Estimates, from a fitted model

"Co2Ti0.16V0.84Sn","ML-estimated phonon thermal conductivity","7.7 W/(m K)"